Provenance: each value below was estimated by a machine-learned model emulating the named method, and none was calculated or measured. Some random noise has been added.

In ML-estimated r²SCAN, the dopant segregation energy associated with one Sc atom in an interstitial position at the interface that Si(001) forms with amorphous La0.8Si0.2O1.6 (remark: an idealized interface; a learned potential made the glass) is -1.5 eV.
ML-estimated HSE binding energy (positive if they attract) (between neutral defects) for magnesium at the tin position next to interstitial niobium in rutile tin dioxide: 5.6 eV.
For a system consisting of Bi$_{P}$-S$_{P}$ in 3C-gallium monophosphide, the ML-estimated HSE E$_b$ (neutral pair from neutral constituents, energy released on pairing) is 0.1 eV.
Note that the ML-estimated HSE binding energy (positive if they attract) (between neutral defects) for the W interstitial adjacent to a Li atom occupying a Zr lattice site in monoclinic zirconia (P2₁/c, monoclinic) is 9.3 eV.
ML-estimated HSE | Ru at an interstitial site trapped by a dopant-vacancy complex of composition In2V in germanium (Ge) | capture energy (drop in energy on adding one neutral interstitial to the neutral cluster) | 2.09 eV
For an extra Ru atom between lattice sites held at the Zn4V complex in Ge, the ML-estimated HSE interstitial binding energy (relative to the existing neutral cluster and a distant neutral interstitial, positive if bound) is about 2.10 eV.
Modelling a film of Pt3Sn(111) on Pd-terminated PdCoO2(0001) (delafossite structure) with a sheet density of 7.9e14 Mn atoms per cm² at the interface (remark: this method has passed no lab check, and failed one on pairs that react) with ML-estimated r2SCAN+rVV10, one finds that the impurity-modified work of separation is about 4.3 J/m^2.
Question: For a cluster of two B and two Te substituted next to a vacancy in Si-I (remark: all defects neutral), what is the cumulative binding energy in ML-estimated HSE? Answer: about 7.31 eV.
